| crystal | space group | system | method | remark | result |
|---|---|---|---|---|---|
| silicon tantalum aluminum titanium oxide glass (Si0.34Ta0.29Al0.23Ti0.14O2.03) | - | - | an ML model of a learned potential | - | mass density 3.97 g/cm³ |
| LuMnAsO (100) surface | No. 129 | from the bulk band edges | ML-r2SCAN | - | E_vac − E_VBM 3.78 eV |
| Nd2Mo4O15 | No. 2 | - | ML-r2SCAN | 4f levels left out | predicted band gap 3.41 eV |
| K2Se4O9 | P-1 | - | ML-r2SCAN | - | hole effective mass 7.7 m0 |
| Ga6Ca8Mo3Te5Se6O17 | No. 143 | temperature: 300 | ML-r²SCAN+rVV10 | - | isotopically pure average lattice thermal conductivity at 300 K (r2SCAN, BTE) 2.91 W/m-K |
| ScPt2Zn3 | No. 191 | - | ML-r2SCAN | - | bulk elastic modulus 145 GPa |
| UFe2Mo3W3 | No. 71 | (Mo_Fe + Fe_Mo) defect complex, charge: 0 | ML-r2SCAN | - | antisite pair formation energy (nearby sites) 0.08 eV |
| HfIr3B | No. 221 | - | ML-r2SCAN | - | intrinsic resistivity at 300 K 27.0 μΩ-cm |
| silicon indium calcium oxide glass (Si0.62In0.25Ca0.13O1.745) | - | - | ML-r2SCAN | a learned potential made the glass | DC dielectric constant 7.49 |
| PdCoO2 in contact with Si (001), with segregated Ge | - | - | ML-r2SCAN | - | interfacial energy -4.13 J/m² |
| Sr4BiCdSi2 | No. 166 | - | ML-r2SCAN | - | bulk elastic modulus 35.8 GPa |
| Al(111) on CaWO4(001) (scheelite structure) | - | - | ML-r²SCAN+rVV10 with HSE06 band edges | - | n-type Schottky barrier 0.79 eV |
| RbCrAs2O7 (100) surface | No. 5 | - | ML-r²SCAN+U | - | E_vac − E_VBM 5.96 eV |
| YSb in contact with Ge (001) | - | - | ML-r²SCAN with HSE06 band edges | this method failed a lab check | n-type Schottky barrier 0.35 eV |
| CsK2AuO2 (100) surface | No. 62 | from the bulk band edges | ML-r2SCAN | - | E_vac − E_VBM 2.25 eV |
| InAg10Br5F8 | No. 12 | - | ML-r2SCAN | - | effective mass of electrons 0.35 m0 |